Estimates, from a fitted model

# ML-estimated bandgap [electron-volts]; ML-estimated room-temperature thermal conductivity [W/mK]; ML-estimated bulk modulus K [GPa]; ML-estimated average atomic volume [Å³ per atom]; ML-estimated enthalpy of formation ΔH_f [eV/atom]
Te₀.₁Mo₀.₉PbO₄ is 3.50 1.5 62 15.03 -1.75
Yb₂Sn₁.₈₄Pb₀.₁₆O₇ [Fd3̄m, no. 227] is 3.59 3.0 191 12.43 -2.80
Sr₁₀AgIn₆As₁₃ is 0.77 1.3 47.0 28.0 -0.94
CeNi₂TeO₇ is 2.16 3.5 146 11.76 -1.90
SnSe₁.₆Te₀.₄ is 0.90 2.5 33.3 27.2 -0.38
Al₀.₂₅Ge₀.₃₈₅Ga₀.₃₇₅Tl₀.₆₁S₂ [I4̄2d, no. 122] is 2.74 0.65 28.2 25.0 -0.76
Al₁.₉₆Ga₀.₀₄Te₃ is 1.87 1.6 28.3 31.8 -0.69
KY3SiS7 is 3.02 1.2 60 21.6 -1.93
Zn₂Cd₅S₇ is 2.67 5.6 64 23.5 -0.84
La1.99Ca0.01O2S [P-3m1] is 4.56 6.0 100 19.60 -3.63
Rb₃Yb₂P₃O₁₂ is 3.89 3.2 63 15.04 -3.02
CsEu₂ErHgSe₆ is 1.42 0.73 39.3 29.1 -1.64
Pr₀.₂Lu₁.₈Pt₂O₇ is 1.99 4.7 220 11.73 -2.17
Li2W0.1S0.9O4 is 5.94 2.4 41.4 11.67 -2.13
Ag₉NiSe₁₀Y₃ is 0.91 0.40 57 22.4 -0.77
BaLa₀.₁Ce₀.₉O₃ is 3.92 2.6 104 17.08 -3.51
Mn₂Sn₀.₈₈Ge₀.₁₂S₄ is 1.88 1.8 52 20.4 -0.82
In₃.₃₁Bi₂₂.₆₉S₃₈ is 1.12 0.68 41.8 24.9 -0.36
Hf₀.₈Ti₁.₂O₄ is 3.45 3.5 176 11.10 -3.48
Rb₃WBrO₄ is 4.85 0.9 23.7 23.6 -2.23
K₃Y₀.₉₉Pr₀.₀₁P₂O₈ [P2₁/m, no. 11] is 7.71 1.8 54 14.58 -2.95
AlSe₀.₇₄Te₀.₂₆ is 2.18 5.5 31.1 26.1 -0.80
AgLaCuSe₃ is 1.31 0.59 53 23.4 -1.10
Si0.8As0.2 is 0.95 20 73 20.5 -0.06
K₂La₂Sb₂Se₉ is 1.48 0.74 26.0 29.3 -1.17
Ge₀.₉₈Sn₀.₀₂S is 1.57 1.7 36.2 20.9 -0.36
Tl2Cu2Sn0.2Ge0.8S4 is 1.68 0.62 40.8 22.1 -0.39
ZnSb₂MoSe₇ is 1.14 0.9 29.9 25.7 -0.39
GeIrN is 1.30 24 249 12.54 -0.15
Pr₂Se₂O₉ is 4.80 2.5 90 13.79 -2.19
Ga₀.₉Co₀.₁N is 2.89 21 192 11.49 -0.64
Ca₂Si₀.₁₅Ge₀.₈₅ is 1.11 1.2 40.1 28.3 -0.66